Q: What does ML-DFT-r2SCAN give for SiO2 with a crystalline MoWN2 metal gate (remark: a learned potential made the glass)?
A: The unrelaxed work of separation is 1.12 J/m².

Q: What does ML-r2SCAN+rVV10 give for FeSc2TaS6 (space group P31m)?
A: The plasma frequency is 1.15 eV.

Task: estimate the ML-r2SCAN+rVV10 result for a-Si-O-N (13 at.% O and 10 at.% N, balance Si, 2.435 g/cm3) (remark: a learned potential made the glass).
Answer: formation energy -0.47 eV/atom

Task: estimate the ML-r2SCAN with HSE06 band edges result for the Ga_La defect in lanthanum gallate (LaGaO3) (space group Pnma) (in the growth that favours it most) (remark: further charges may be stable).
Answer: formation energy with Fermi level in mid gap 2.25 eV

Q: What does ML-DFT-r2SCAN give for FeRhO2(SO4) (space group Fddd)?
A: The mean electron effective mass is 4.7 electron masses.

Task: estimate the ML-DFT-r2SCAN result for Pt2AlO6 (space group Pnnm).
Answer: resistivity at 300 K 57 μΩ cm

Task: estimate the ML-r2SCAN+D3 result for amorphous Ta8Ge4S63As25 (remark: a learned potential made the glass).
Answer: formation energy -0.21 eV/atom

Task: estimate the ML-DFT-r2SCAN result for an isolated Ti impurity in manganese (Mn) (space group P4132).
Answer: heat of solution from its element -0.20 eV

Q: What does ML-DFT-r2SCAN give for Sr5Ga2 (space group Ibam)?
A: The plasma frequency is 0.67 eV.

Task: estimate the ML-DD-r2SCANH with spin-orbit coupling result for SrY2Te4 (space group I-42d).
Answer: predicted band gap 1.82 eV

Q: What does ML-r2SCAN+rVV10 give for FeRh2Te4 (space group C2/m)?
A: The bulk modulus is 73 GPa.

Q: What does ML-r2SCAN+rVV10 give for K3NaU2Te3Se3 (space group C2/m)?
A: The predicted band gap is 0.42 eV.

Q: What does ML-DFT-r2SCAN give for HfO2 with a Cd3Sn metal gate (remark: a learned potential made the glass)?
A: The unrelaxed work of separation is 0.54 J/m².

Task: estimate the ML-DFT-r2SCAN result for Sc2HfZr4Ti (space group P4/mmm).
Answer: bulk modulus 82 GPa

Q: What does ML-r2SCAN+rVV10 give for the Sb(0001)–MoSi-terminated A15-type Mo3Si(001) interface (remark: this method failed a lab check)?
A: The work of separation is 1.75 J/m².

Task: estimate the ML model of a dielectric-dependent hybrid + SOC result for a LaIn0.5Y0.5O3/PbSn0.5Ti0.5O3 heterostructure, (001) orientation, at the in-plane lattice constant of SrHfO3 (remark: this method failed a lab check).
Answer: hole barrier from the first layer into the second -0.82 eV

Q: What does ML-r2SCAN with HSE06 band edges give for the Li_Be defect in K2Na4Be2O5 (space group P42/mnm) (remark: further charges may be stable)?
A: The transition level above valence band (0/-1) is 1.82 eV.

Q: What does ML-DFT-HSE06 give for the (-111) surface of Rb2CoS4 (space group P-1) (from the bulk band edges)?
A: The ionization potential is 4.76 eV.

Q: What does ML-DFT-r2SCAN give for HfO2 with a crystalline NbNiC2 metal gate (remark: a learned potential made the glass)?
A: The unrelaxed work of separation is 1.60 J/m².

Task: estimate the ML-r2SCAN+rVV10 result for amorphous Si57Al25B18 oxide (remark: a learned potential made the glass).
Answer: density 2.26 g/cm³

Task: estimate the ML-r2SCAN+rVV10 with HSE06 band edges result for cubic Au(111) on top of monoclinic Ba2ZnO3(001) (remark: this method failed a lab check).
Answer: electron barrier 2.47 eV

Q: What does ML-r2SCAN+rVV10 give for amorphous Bi79Al10Co6Zr5 oxide (remark: a learned potential made the glass)?
A: The density is 7.82 g/cm³.

Task: estimate the ML-r2SCAN+rVV10 with HSE06 band edges result for the Rh(111)–SnO2-terminated cubic perovskite-type BaSnO3(001) interface.
Answer: electron barrier 0.33 eV

Task: estimate the ML-DFT-r2SCAN result for Ta-B-W metallic glass (26 at.% B and 16 at.% W, balance Ta) (remark: a learned potential made the glass).
Answer: density 15.40 g/cm³

Q: What does ML-DFT-r2SCAN give for the a-SiO2/a-HfO2 interface with Cs–W oxide interlayer (cation ratio 50:50) (remark: a learned potential made the glass; this method failed a lab check; the HfO2 is largely crystalline)?
A: The threshold shift is -1.230 V.

Q: What does ML-r2SCAN and PBEsol+U give for Li4Sc3Al3Po2Ge3S18 (space group Imma)?
A: The static dielectric constant is 24.9.

Q: What does ML-DFT-HSE06 give for Cu2CoTi3(PO4)6 (space group P1)?
A: The predicted band gap is 1.47 eV.

Task: estimate the ML-DFT-r2SCAN result for Fe3Si on Si(110), with segregated S.
Answer: interface energy 1.77 J/m²

Q: What does ML-r2SCAN with HSE06's shift give for amorphous gallium tantalum oxide (Ga0.76Ta0.24O1.74) (remark: a learned potential made the glass; this method failed a lab check)?
A: The predicted Tauc gap is 4.47 eV.

Q: What does ML-r2SCAN0 give for PbBiO(PO4) (space group P-1)?
A: The predicted band gap is 5.69 eV.

Q: What does ML-DFT-HSE06 give for MnWMoO6 (space group Pc)?
A: The shear modulus is 83 GPa.

Q: What does ML-HSE06 + SOC give for Al0.8125Ga0.1875As0.6875P0.3125/Al0.125Ga0.875As0.8125Sb0.1875 on In0.875Al0.125P(001) (remark: this method failed a lab check)?
A: The electron barrier from the first layer into the second is -0.09 eV.